ML estimates for known or invented materials (not simulated directly)

At the ML-DFT (PBEsol) level, the (112) surface of HoScPd (space group Pnma) shows a work function of 3.5 eV.

According to ML-r2SCAN+rVV10, monoclinic Bi$_{2}$MgHfO$_{6}$ (space group #14) (remark: without LO-TO splitting) has a highest zone-center phonon frequency of 661 cm-1.

At the ML-r2SCAN+rVV10 level, Sr3CaGe4Te8 (space group Pmn21) shows a hole mass of 0.6 m_e.

According to ML-r2SCAN meta-GGA, triclinic C$_{2}$H$_{4}$N$_{2}$O$_{4}$ (space group #2) has a mean linear thermal expansion at 300 K of 25 ppm/K.